Machine-learning estimates, not calculations

compound	method	remark	work of separation [J/m²]
rhombohedral RbSmS2(10-11) on cubic Xe(111)	surrogate r2SCAN+rVV10	-	0.13
kesterite Cu2ZnGeTe4(001) on rhombohedral CuGaO2(01-12)	surrogate r2SCAN+rVV10	-	0.64
CsCl-type ThTe(110) on L12 VIr3(100)	surrogate r2SCAN+rVV10	-	3.7
Mg(0001) in contact with rock salt-structured BaO(001)	surrogate r2SCAN+rVV10	this method failed a lab check: a work of adhesion's change between two substrates	0.63
rock-salt TbTe(100) on orthorhombic BaPd(010)	surrogate r2SCAN+rVV10	-	0.72
rock-salt GdSb(100) on cubic RuAl(100)	surrogate r2SCAN+rVV10	-	3.24
δ-NbN(100) on tetragonal VNi3(001)	surrogate r2SCAN+rVV10	-	3.16
A15 Nb3Te(100) on cubic RuAl(100)	surrogate r2SCAN+rVV10	-	5.25